Machine-learning estimates for known or invented materials

crystal; space group; system; theory; remark; result
SrZn₂Fe(VO₄)₃; Imma; -; ML-r²SCAN+U and PBEsol+U; -; static dielectric constant 16.0
CsRb2KV2O7; C2/m; Li on V's site; ML-r²SCAN with HSE06 band edges; further charges may be stable; transition level above valence band (0/-1) 2.83 eV
glassy GeSiAsSe (atomic ratio Ge:Si:As:Se = 22:14:17:47); -; -; ML-r²SCAN+D3; a learned potential made the glass; formation energy -0.15 eV/atom
Pmmn Ag₃Sn(001)/Pnnm FeSe₂(010) stack; -; -; ML-r²SCAN+rVV10; this method failed a lab check; work of separation 1.03 J/m²
ZnSe(001) covered by Pt₃Zn; -; -; ML-DFT (r2SCAN); -; interface energy 1.00 J/m²
Sr₃Mn₄O₇ (710) surface; Cmc2₁; -; ML-DFT (r2SCAN); -; surface energy 0.97 J/m2
amorphous In80Sb20 oxide; -; -; ML-r²SCAN+rVV10; a learned potential made the glass; Young's modulus 107 GPa
Ba₂SiF₈; C2/m; -; ML-hybrid DFT (HSE06); -; predicted band gap 9.09 eV
AlCd₄GaAg₂Se₈ (010) surface; P2; -; ML-DFT (r2SCAN); -; surface energy 0.31 J/m2
Ca₂Lu₂O₅; R3̄m; neutral oxygen vacancy (V_O), oxygen-rich environment; ML-DFT (r2SCAN); -; formation energy 6.78 eV
In₀.₃₇₅Ga₀.₆₂₅As₀.₈₁₂₅Sb₀.₁₈₇₅/ZnSeTe (Te content 25%) heterojunction grown on InP(001); -; -; ML-HSE06 + SOC; this method failed a lab check; hole barrier from the first layer into the second 0.70 eV
GaAsSb (Sb content 68.75%)/InAlP (In content 50%) heterojunction grown on In₀.₃₇₅Ga₀.₆₂₅As(001); -; -; ML-HSE06 + SOC; this method failed a lab check; hole barrier from the first layer into the second 1.30 eV
Hf₉C₆As₄ (101̄2) surface; P3̄m1; -; ML-DFT (r2SCAN); -; surface energy 1.49 J/m2
InAsP (P content 18.75%)/InGaAs (In content 50%) heterojunction grown on InAs(001); -; -; ML-HSE06 + SOC; this method failed a lab check; hole barrier from the first layer into the second -0.21 eV
Ca₀.₅Pb₀.₅ZrO₃/La₀.₅Y₀.₅ScO₃ heterojunction grown on K₀.₅Ag₀.₅TaO₃(001); -; -; an ML model of a dielectric-dependent hybrid + SOC; this method failed a lab check; hole barrier from the first layer into the second 1.08 eV
Si(100) covered by MgPd, with interfacial Ge; -; -; ML-r²SCAN with HSE06 band edges; this method failed a lab check; electron barrier 0.49 eV